Estimates for ideal, clean interfaces

Q: What does surrogate r2SCAN+rVV10 give for LaH2(111)/Pr2O2Te(101) (remark: this method failed a lab check: work of separation)?
A: The work of separation is 0.75 J/m².

Task: estimate the surrogate r2SCAN+rVV10 result for NbGa3(112)/MgPdF6(01-12) (remark: this method failed a lab check: work of separation).
Answer: work of separation 2.97 J/m²

Task: estimate the surrogate r2SCAN+rVV10 result for P63/mmc NbSe2(0001) on F-43m YNiBi(110) (remark: this method failed a lab check: work of separation).
Answer: work of separation 1.2 J/m²

Q: What does surrogate r2SCAN+rVV10 give for MoP2(010)/Ir2P(111)?
A: The work of separation is 2.49 J/m².

Task: estimate the surrogate r2SCAN+rVV10 result for FePt(001)/In4Te3(010) (remark: this method failed a lab check: work of separation).
Answer: work of separation 1.68 J/m²

Task: estimate the surrogate r2SCAN+rVV10 result for Fm-3m NbC(100) on Pm-3m NiAl(110).
Answer: work of separation 2.03 J/m²

Q: What does surrogate r2SCAN+rVV10 give for Pm-3m PrMg(100) on Fm-3m NbN(100)?
A: The work of separation is 2.07 J/m².

Task: estimate the surrogate r2SCAN+rVV10 result for Pca21 ZrO2(110) on Cc Cu2GeS3(010).
Answer: work of separation 1.3 J/m²

Q: What does surrogate r2SCAN+rVV10 give for TiSb2(101)/ScSi(010)?
A: The work of separation is 1.72 J/m².

Q: What does surrogate r2SCAN+rVV10 give for Hf2Si(001)/NbRu(101)?
A: The work of separation is 4.34 J/m².

Q: What does surrogate r2SCAN+rVV10 give for Tc(10-10)/Rb2PtCl6(110) (remark: this method failed a lab check: work of separation)?
A: The work of separation is 1.1 J/m².

Q: What does surrogate r2SCAN+rVV10 give for R-3m As(0001) on Pnma Co2Si(001)?
A: The work of separation is 1.56 J/m².